Properties predicted by machine learning for real and hypothetical materials (not calculations):

Task: estimate the ML-r2SCAN meta-GGA result for Pd3Al12Au [P4/mmm].
Answer: ρλ 14 ×10⁻¹⁶ Ω m²

Task: estimate the ML-r2SCAN meta-GGA result for ZnRu3V4 [#47].
Answer: ρλ 11 ×10⁻¹⁶ Ω m²

Q: What does ML-r2SCAN meta-GGA give for Hf3S4In2 [P-1]?
A: The ρλ is 28 ×10⁻¹⁶ Ω m².

Task: estimate the ML-r2SCAN meta-GGA result for Pt8Ir3Zn4Hf [#164].
Answer: ρλ 13 ×10⁻¹⁶ Ω m²

Q: What does ML-r2SCAN+rVV10 give for Sc8F3AsSe4 [#166]?
A: The ρλ is 29 ×10⁻¹⁶ Ω m².

Q: What does ML-r2SCAN meta-GGA give for Rh6AlTe [P4/mmm]?
A: The ρλ is 12 ×10⁻¹⁶ Ω m².

Q: What does ML-r2SCAN meta-GGA give for Pb4Cu2Ge [Fd-3m]?
A: The ρλ is 19 ×10⁻¹⁶ Ω m².

Q: What does ML-r2SCAN+rVV10 give for LaSn2Sr3Te6 [#5]?
A: The ρλ is 69 ×10⁻¹⁶ Ω m².